Predictions of a model fitted to DFT.

Task: estimate the ML-r2SCAN with HSE06's shift result for amorphous Cu93Sr7 oxide (remark: a learned potential made the glass; this method failed a lab check).
Answer: predicted Tauc gap 3.19 eV

Task: estimate the ML-r2SCAN with HSE06's shift result for glassy Ga–Sb (17 at.% Ga and 83 at.% Sb) (remark: a learned potential made the glass; this method failed a lab check).
Answer: predicted Tauc gap 0.37 eV

Task: estimate the ML-r2SCAN with HSE06's shift result for glassy Zr–Si–Te–Se (12 at.% Zr, 11 at.% Si, 27 at.% Te and 50 at.% Se) (remark: a learned potential made the glass; this method failed a lab check).
Answer: predicted Tauc gap 1.17 eV

Q: What does ML-r2SCAN with HSE06's shift give for glassy Al0.41Hf0.33Si0.21La0.05Ox (remark: a learned potential made the glass; this method failed a lab check)?
A: The predicted Tauc gap is 6.03 eV.

Task: estimate the ML-r2SCAN with HSE06's shift result for glassy Al0.46Ti0.29Hf0.25Ox (remark: a learned potential made the glass; this method failed a lab check).
Answer: predicted Tauc gap 4.33 eV

Task: estimate the ML-r2SCAN with HSE06's shift result for glassy hafnium silicon zirconium oxide (Si/(Hf+Si+Zr) = 0.06, Zr/(Hf+Si+Zr) = 0.03) (remark: a learned potential made the glass; this method failed a lab check).
Answer: predicted Tauc gap 5.50 eV

Q: What does ML-r2SCAN with HSE06's shift give for glassy Hf-Al-O-N (cation ratio Hf:Al = 91:9, N/(N+O) = 0.22) (remark: a learned potential made the glass; this method failed a lab check)?
A: The predicted Tauc gap is 3.93 eV.

Task: estimate the ML-r2SCAN with HSE06's shift result for glassy ZrNbOx (Zr:Nb = 84:16) (remark: a learned potential made the glass; this method failed a lab check).
Answer: predicted Tauc gap 4.49 eV

Q: What does ML-r2SCAN with HSE06's shift give for glassy Ba–Te–Se (46 at.% Ba, 37 at.% Te and 17 at.% Se) (remark: a learned potential made the glass; this method failed a lab check)?
A: The predicted Tauc gap is 2.25 eV.

Q: What does ML-r2SCAN with HSE06's shift give for amorphous Si64Ca31Al5 oxide (remark: a learned potential made the glass; this method failed a lab check)?
A: The predicted Tauc gap is 6.59 eV.

Task: estimate the ML-r2SCAN with HSE06's shift result for amorphous Ge41Sb37Se22 (remark: a learned potential made the glass; this method failed a lab check).
Answer: predicted Tauc gap 0.27 eV

Task: estimate the ML-r2SCAN with HSE06's shift result for glassy silicon titanium oxide (Ti/(Si+Ti) = 0.14) (remark: a learned potential made the glass; this method failed a lab check).
Answer: predicted Tauc gap 5.12 eV

Task: estimate the ML-r2SCAN with HSE06's shift result for amorphous Ge20As22Sb14Se44 (remark: a learned potential made the glass; this method failed a lab check).
Answer: predicted Tauc gap 1.07 eV

Q: What does ML-r2SCAN with HSE06's shift give for amorphous Co95Al5 oxide (remark: a learned potential made the glass; this method failed a lab check)?
A: The predicted Tauc gap is 3.63 eV.

Q: What does ML-r2SCAN with HSE06's shift give for glassy As–Se–S (12 at.% As, 13 at.% Se and 75 at.% S) (remark: a learned potential made the glass; this method failed a lab check)?
A: The predicted Tauc gap is 2.13 eV.

Task: estimate the ML-r2SCAN with HSE06's shift result for amorphous Sn84In16 oxide (remark: a learned potential made the glass; this method failed a lab check).
Answer: predicted Tauc gap 2.14 eV

Q: What does ML-r2SCAN with HSE06's shift give for amorphous Te32Ge20Se48 (remark: a learned potential made the glass; this method failed a lab check)?
A: The predicted Tauc gap is 1.08 eV.

Q: What does ML-r2SCAN with HSE06's shift give for glassy Ta0.43Bi0.41Ge0.16Ox (remark: a learned potential made the glass; this method failed a lab check)?
A: The predicted Tauc gap is 4.14 eV.

Q: What does ML-r2SCAN with HSE06's shift give for amorphous Zn56Sn17Zr14Si13 oxide (remark: a learned potential made the glass; this method failed a lab check)?
A: The predicted Tauc gap is 3.33 eV.

Task: estimate the ML-r2SCAN with HSE06's shift result for amorphous Fe36P34Si30 oxide (remark: a learned potential made the glass; this method failed a lab check).
Answer: predicted Tauc gap 4.52 eV

Task: estimate the ML-r2SCAN with HSE06's shift result for amorphous Sn75Se18Si7 oxide (remark: a learned potential made the glass; this method failed a lab check).
Answer: predicted Tauc gap 2.68 eV

Q: What does ML-r2SCAN with HSE06's shift give for glassy Ta0.64La0.19Hf0.17Ox (remark: a learned potential made the glass; this method failed a lab check)?
A: The predicted Tauc gap is 4.85 eV.

Q: What does ML-r2SCAN with HSE06's shift give for glassy Ta0.45Lu0.38Si0.17Ox (remark: a learned potential made the glass; this method failed a lab check)?
A: The predicted Tauc gap is 5.00 eV.

Q: What does ML-r2SCAN with HSE06's shift give for glassy Zr-B-O-N (cation ratio Zr:B = 96:4, N/(N+O) = 0.91) (remark: a learned potential made the glass; this method failed a lab check)?
A: The predicted Tauc gap is 2.64 eV.